Machine-learning estimates, not calculations

At the ML-r2SCAN+rVV10 level, TiB2(0001) on Mo2N(001) shows an ideal work of separation of 4.97 J m-2.
According to ML-r2SCAN+rVV10, V(110) on TiO2(101) (rutile structure) (remark: this method failed a lab check: a work of adhesion's change between two substrates) has an ideal work of separation of 3.19 J m-2.
At the ML-r2SCAN+rVV10 level, ScSi(010) on YSF(0001) (remark: this method failed a lab check: work of separation) shows an ideal work of separation of 1.28 J m-2.
At the ML-r2SCAN+rVV10 level, the CuPd(110)/baddeleyite-structured HfO2(001) interface (remark: this method failed a lab check: a work of adhesion's change between two substrates) shows an ideal work of separation of 1.4 J m-2.
According to ML-r2SCAN+rVV10, Ti5Al2C3(0001) on LaMg2(111) has an ideal work of separation of 2.73 J m-2.
According to ML-r2SCAN+rVV10, LiPd(0001) on ZnSnAs2(110) (remark: this method failed a lab check: work of separation) has an ideal work of separation of 1.91 J m-2.
According to ML-r2SCAN+rVV10, Fd-3m Gd2Sn2O7(110) on P21/m HfS3(001) has an ideal work of separation of 0.34 J m-2.
According to ML-r2SCAN+rVV10, WB2(0001) on HoS(100) has an ideal work of separation of 2.56 J m-2.
At the ML-r2SCAN+rVV10 level, P-31c Ti6O(10-10) on P63mc Ru7B3(10-10) shows an ideal work of separation of 5.74 J m-2.
According to ML-r2SCAN+rVV10, PdCu3(100) on CuBS2(101) (remark: this method failed a lab check: work of separation) has an ideal work of separation of 1.98 J m-2.
According to ML-r2SCAN+rVV10, NiTe2(0001) on AgGaS2(101) (remark: this method failed a lab check: work of separation) has an ideal work of separation of 0.44 J m-2.
At the ML-r2SCAN+rVV10 level, Cd(10-11) on PtGe2(010) shows an ideal work of separation of 1.69 J m-2.
At the ML-r2SCAN+rVV10 level, ScB2(11-20) on ZrSiSe(001) shows an ideal work of separation of 1.1 J m-2.
According to ML-r2SCAN+rVV10, Mo3Te4(10-11) on HoTl(110) has an ideal work of separation of 1.56 J m-2.
According to ML-r2SCAN+rVV10, P63/mmc Mg(10-11) on Cmce Ga(001) has an ideal work of separation of 1.46 J m-2.
At the ML-r2SCAN+rVV10 level, Ag2BaGeS4(110) on NaLuS2(10-14) shows an ideal work of separation of 0.64 J m-2.
At the ML-r2SCAN+rVV10 level, TiAl3(001) on HfSiO4(101) (remark: this method failed a lab check: work of separation) shows an ideal work of separation of 1.59 J m-2.
At the ML-r2SCAN+rVV10 level, P6/mmm ScB2(10-11) on P6222 NbSi2(10-10) shows an ideal work of separation of 2.83 J m-2.
At the ML-r2SCAN+rVV10 level, Pa-3 PdSb2(100) on Im-3m Nb(100) shows an ideal work of separation of 2.91 J m-2.
According to ML-r2SCAN+rVV10, RbSmS2(0001) on Na3As(0001) has an ideal work of separation of 0.6 J m-2.
At the ML-r2SCAN+rVV10 level, RuAl(110) on YSe(100) shows an ideal work of separation of 2.16 J m-2.
According to ML-r2SCAN+rVV10, La2BiO2(103) on DyH2(111) has an ideal work of separation of 1.12 J m-2.
At the ML-r2SCAN+rVV10 level, PtSb(10-10) on NdS2(010) (remark: this method failed a lab check: work of separation) shows an ideal work of separation of 0.67 J m-2.
At the ML-r2SCAN+rVV10 level, Pbcn V2C(111) on P6/mmm CoSn(10-10) shows an ideal work of separation of 3.69 J m-2.